Estimates for ideal, clean interfaces

| compound | theory | work of separation [J/m^2] |
|---|---|---|
| Pca21 HfO2(100) on P21/c TaON(100) | ML-estimated r2SCAN+rVV10 | 3.2 |